Inset: Hg3Bi2(OF4)2; ML-estimated band-gap energy = 3.51 eV.
At room temperature, SrSi(AsO4)2 has an ML-estimated energy gap of 5.1 eV.
Among its properties, K2Zn3Te4 has an ML-estimated band-gap energy of 2.98 eV.
Specification: ML-estimated bandgap of Ga0.1In1.9Se3 [P61], 1.68 electron volts